Output of a DFT surrogate (not simulated directly)

[ML-r2SCAN meta-GGA] MoSi3 (Pmma): bulk modulus B = 173 GPa
[ML-r2SCAN+rVV10] NaCu2AsSe (P63/mmc, hexagonal): bulk modulus B = 59 GPa